# A fitted model's guesses for known or invented materials

Hf<sub>6</sub>C<sub>5</sub>N (C2/m) by ML-DFT-PBEsol → enthalpy of formation -1.18 eV atom⁻¹
amorphous GeO<sub>2</sub>-Al<sub>2</sub>O<sub>3</sub> (molar ratio 84.4:15.6) by ML-DFT-r2SCAN (remark: a learned potential made the glass) → total dielectric constant (electronic + ionic) 6.65
HfN/InAlAs<sub>2</sub>(001) interface by ML-DFT-r2SCAN → interfacial energy σ 1.05 J/m^2
Cr/AlGaN<sub>2</sub>(000-1) interface by ML-r²SCAN with HSE06 band edges (remark: this method failed a lab check) → electron Schottky barrier 1.51 eV
In<sub>3</sub>Tl<sub>6</sub>NbO<sub>10</sub> (Imma) by ML-DD-r²SCANH with spin-orbit coupling → predicted energy gap 1.77 eV
Ni<sub>2</sub>FeZn<sub>3</sub>TiF<sub>4</sub> (P2<sub>1</sub>) by ML-DFT-r2SCAN → shear modulus 32.4 GPa
In<sub>3</sub>Tl<sub>3</sub>Te<sub>2</sub>S<sub>4</sub> (C2/m), (001) slab by ML-DFT-r2SCAN → specific surface energy 0.14 J/m^2
PuKRb<sub>2</sub>F<sub>6</sub> (Pmn2<sub>1</sub>) by ML-r²SCAN+U and HSE06 → static k value 7.6